Every entry in this file is a machine-learned estimate of what the listed functional would return, not a calculated or measured result. Some random noise has been added.

In the ML-predicted HSE06 description of Te on Sb's site next to interstitial Pd in zinc-blende GaSb (F-43m), the binding energy of the complex (neutral pair from neutral constituents, positive = bound) is about 0.5 eV.
The ML-predicted HSE06 functional places the binding energy of the complex (> 0 is attractive) for neutral defects for a defect pair of an O interstitial and an Ag interstitial in cubic ZnTe at 1.3 eV.
For a defect pair of a substitutional Zn impurity at the La site and a Co interstitial defect in rhombohedral perovskite AlLaO3, the association energy (neutral defects, positive means attraction) expected from ML-predicted HSE06 is 5.28 eV.
For Mg$_{\mathrm{Be}}$–Cl$_{\mathrm{i}}$ in wurtzite beryllia (P6$_3$mc), we find the ML-predicted HSE06 E$_b$ (neutral pair from neutral constituents, positive means attraction) to be 1.1 eV.
The ML-predicted HSE06 binding energy of the complex for neutral defects (> 0 is attractive) for a nearest-neighbor Na_Mo–Ru_Mo pair in 2H-moly disulfide (P6_3/mmc) is about 0.8 eV.
Method: ML-predicted HSE06; property: binding energy (positive if they attract) (between neutral defects); structure: the (Mo_i + Ba_Si) complex in 4H-silicon carbide; value: about 3.44 eV.
Using ML-predicted HSE06, we find that the binding energy (positive if they attract) (between neutral defects) for interstitial Ti next to interstitial W in monoclinic ZrO2 (P21/c) is 0.17 eV.
We consider the Al-Ge pair (Al_La–Ge_La) in hexagonal La2O3, for which the ML-predicted HSE06 association energy (neutral defects, > 0 is attractive) is about 0.69 eV.
The ML-predicted HSE06 functional places the association energy for neutral defects (positive = bound) for a complex of an Y substitutional on Zr and a C substitutional on O in monoclinic ordered Hf₀.₅Zr₀.₅O₂ (Pc, ordered alloy structure) at 0.9 eV.
ML-predicted HSE06 predicts the binding energy (drop in energy from two distant neutral defects to one neutral pair) for a defect pair in tungsten disulfide monolayer with sodium substituting for W next to an added vanadium atom on top of the layer to be 3.07 eV.
In this work, the binding energy of the complex (neutral pair from neutral constituents, positive means attraction) for a vacancy of Cd next to S on Te's site in zinc-blende CdTe (F-43m) at the ML-predicted HSE06 level is 0.3 eV.
Density functional theory with ML-predicted HSE06 puts the binding energy of the complex (isolated defects minus complex) for neutral pair from neutral constituents for the As_O–B_i center in rutile germanium oxide (P4_2/mnm) at 1.3 eV.
As for a Mn interstitial neighboring a Se-on-Te substitution in zinc-blende ZnTe, the binding energy of the complex (positive means attraction) for neutral pair from neutral constituents with ML-predicted HSE06 comes out at 0.6 eV.
Evaluating the binding energy for neutral defects (positive means attraction) for a complex of a Se-for-S substitution and a Ni interstitial defect in 2H-WS$_{2}$ with ML-predicted HSE06 gives 0.4 eV.
Result for an added sulfur atom on top of the layer captured by the Se vacancy in molybdenum diselenide monolayer, ML-predicted HSE06 level, neutral-pair binding energy: 4.8 eV.
Checked the ML-predicted HSE06 E_bind (> 0 is attractive) for neutral pair from neutral constituents for Se on O's site next to interstitial Zr in hexagonal La2O3 (P-3m1) and got about 0.27 eV.
When the complex formed by a vacancy on the In sublattice and B in an interstitial position in InP is treated with ML-predicted HSE06, the binding energy Eb (energy cost of separating the pair) for neutral pair from neutral constituents is 4.69 eV.
